A fitted model's guesses for materials that may not exist.

| Crystal | Space group | System | Method | Remark | Total magnetic moment change ΔM [Bohr magnetons] |
|---|---|---|---|---|---|
| Lu6TeO12 | R-3 | neutral Te vacancy, Te-rich | ML-DFT (r2SCAN) | - | 0.17 |
| hexagonal Sn₁₅Ge₁₂Pb₅ | P6/m | neutral Ge vacancy, Ge-rich | ML-DFT (r2SCAN) | - | 0.00 |
| orthorhombic Ir₅V | Pbcm | neutral vanadium vacancy, V-rich | ML-r2SCAN+U+rVV10 | - | 0.01 |
| orthorhombic Fe₆Zn₂AlErGd₂ | Pmma | neutral Al vacancy, Al-rich | ML-DFT (r2SCAN) | 4f moments left out | 0.13 |